Learned estimates of DFT results for known or invented materials (not first-principles results).

At the ML-r2SCAN+U level, CeCr3(CO3)4 in R32 (remark: without LO-TO splitting) shows a highest zone-center phonon of 1505 cm-1.
At the ML-HSE06 + SOC level, the Si0.75Ge0.15625Sn0.09375/Ge interface on a (110) Si0.71875Ge0.28125 substrate (remark: this method failed a lab check) shows an electron barrier from the first layer into the second of 0.28 eV.
According to ML-r2SCAN+rVV10 with HSE06 band edges, Fm-3m K2Te(111) on P63/mmc WS2(0001) has a valence offset (film less substrate) of 0.82 eV.
According to ML-r²SCAN, Ti5CO2N2 in C2/m, no. 12 has a predicted band gap of 0.00 eV.
At the ML-r2SCAN+rVV10 level, Ge4Li84As12 glass (remark: a learned potential made the glass) shows a Young's modulus of 38.0 GPa.
At the ML-r2SCAN+rVV10 level, KCOF3(10-2) surface in P21/c, no. 14 shows an ionization potential of 7.58 eV.
According to ML-r2SCAN+rVV10, monoclinic Co2Al9(101)/orthorhombic CaB2O4(101) (remark: this method failed a lab check) has a work of separation of 0.82 J/m².
According to ML-r2SCAN+rVV10, hexagonal K3P(10-10)/cubic MgS(100) (remark: this method failed a lab check) has a work of separation of 0.22 J/m².
According to ML-r2SCAN+rVV10, Ca3Pd2Sb4 in C2/m, no. 12 has a formation energy of -0.88 eV/atom.
According to ML-r²SCAN, Hf12O29 in C2/m, no. 12 has a shear modulus of 76 GPa.
At the ML-r²SCAN level, Fe74Si7B12Al7 glass (remark: a learned potential made the glass) shows a formation energy of -0.02 eV/atom.
At the ML-r²SCAN level, ZnBe5N4 in Pmmn shows a hole mass of 0.95 m_e.
At the ML-r²SCAN level, Nb and O on each other's sites in Sr3Nb2O8 in R-3 (charge: 0) shows an energy to exchange two nearby atoms of 9.13 eV.
At the ML-r²SCAN level, Ra2ZnCu3Ag2Au2 in Pm, no. 6 shows a resistivity at 300 K of 21.3 μΩ cm.
According to ML-r2SCAN+rVV10, amorphous Si0.84P0.16O0.832N0.832 (remark: a learned potential made the glass) has a formation energy of -1.82 eV/atom.
According to ML-r²SCAN, CaYMnNbO6 in Pc (at 300 K) has an isotopically pure lattice thermal conductivity of 3.11 W/(m K).
At the ML-r²SCAN level, WPdIr4(100) surface in Cmce, no. 64 shows a surface energy of 2.43 J/m2.
At the ML-r²SCAN level, Ti5NbNi6 in Immm, no. 71 shows a bulk modulus of 174 GPa.
According to ML-HSE06 + SOC, the In0.3125Ga0.6875As/CdS interface on a (001) GaAs substrate (remark: this method failed a lab check) has a hole barrier from the first layer into the second of 1.45 eV.
According to ML-r²SCAN, MgGaB6 in Cmce (at 300 K) has an isotopically pure lattice thermal conductivity of 11.8 W/(m K).
According to ML-r²SCAN, Ba2Mn10Ni3N10 in P-1, no. 2 has a formation energy of -0.51 eV/atom.
According to ML-r2SCAN+rVV10, Cmcm Pd3Te2(010) on P21/c SrNb2O6(010) (remark: this method failed a lab check) has a work of separation of 0.73 J/m².
According to ML-r2SCAN+rVV10, the (0001) surface of TlLu2CuS4 in R3m has a surface energy of 0.39 J/m2.
According to ML-r2SCAN+U+rVV10, V2In5Co3F15 in P21/c has a formation energy of -2.28 eV/atom.